* Mo3Mg (Pmc21): ML-r²SCAN bulk modulus under hydrostatic loading 166 GPa
* Ba4Cu3Sc (I41/amd): ML-r²SCAN bulk modulus under hydrostatic loading 18 GPa
* Ba3PdIn2 (Pnma): ML-r²SCAN bulk modulus under hydrostatic loading 23 GPa
* Ca2Ti3O8 (P3m1): ML-r²SCAN bulk modulus under hydrostatic loading 125 GPa
* CuNiTe2 (P-1): ML-r²SCAN bulk modulus under hydrostatic loading 44 GPa
* Zr3Co2Zn3 (P-62m): ML-r²SCAN bulk modulus under hydrostatic loading 115 GPa
* Hf2Pd2Ag3 (C2/m): ML-r²SCAN bulk modulus under hydrostatic loading 142 GPa
* Ba4RuTi2O10 (Cmc21): ML-r²SCAN bulk modulus under hydrostatic loading 101 GPa